compound & symmetry & system & theory & remark & result \\
\hline
rock salt BeS & - & S interstitial & ML-r²SCAN with HSE06 band edges & further charges may be stable & (+1/0) CTL below the CBM 2.63 eV \\
Co$_{4}$NbYB$_{4}$ & #123 & - & ML-r2SCAN meta-GGA & - & atomic volume 10.7 Å3/atom \\
Pd2Ge on ZnO(000-1) & - & - & ML-r²SCAN with HSE06 band edges & this method failed a lab check & barrier height Φ$_{Bp}$ 2.00 eV \\
HgC & #164 & - & ML-r²SCAN+rVV10 & - & magnetization M 0.000 μB/atom \\
Zn2SnGeP4 & I-4 & - & ML-r2SCAN meta-GGA & - & bulk modulus (K) 77 GPa \\
MnY4O8 & C2/m & - & ML-r²SCAN+U & - & log-log slope of magnetic moment versus volume 0.30 \\
RhPd$_{2}$Ir$_{5}$Fe$_{4}$Ga$_{2}$ & #71 & - & ML-r2SCAN meta-GGA & - & Im(ε) at 633 nm 33.9 \\
MnCrP & #62 & - & ML-r2SCAN meta-GGA & - & visible transmittance T$_{vis}$ at a film thickness of 10 nm 23.0 % \\
Al2Ga3N5 & P21 & - & ML-r2SCAN meta-GGA & - & Young's modulus 299 GPa \\
AlBeAsS & #160 & 300 K & ML-r2SCAN meta-GGA & - & percentage of lattice thermal conductivity from wave-like tunnelling 0.0 \\
ScInB$_{2}$O$_{6}$ & #148 & - & ML-r2SCAN meta-GGA & - & optical refractive index 1.89 \\
Ir$_{2}$FeS$_{4}$ & #227 & (110) facet, from the bulk band edges & ML-r2SCAN meta-GGA & - & electron affinity χ 4.76 eV \\